Estimated by a model fitted to DFT

With estimated r2SCAN+rVV10, we obtain for Sc(0001) in contact with NbO(110) (remark: this method has passed no lab check, and failed one on pairs that react) an ideal work of separation (W_sep) of 3.84 J/m2.
Calculations on a face-centered cubic Rh(111)/hexagonal AuSn(10-10) junction with estimated r2SCAN+rVV10 yield a separation work of 2.62 J/m2.
With estimated r2SCAN+rVV10, we obtain for a rutile-type IrO2(110)/hexagonal Li3As(10-10) junction (remark: this method failed a lab check: work of separation) a separation work of 1.93 J/m2.
Calculations on a tetragonal TiAlN2(001) [rock salt (100)]/tetragonal ScPO4(110) junction with estimated r2SCAN+rVV10 (remark: this method failed a lab check: work of separation) yield a separation work of 1.31 J/m2.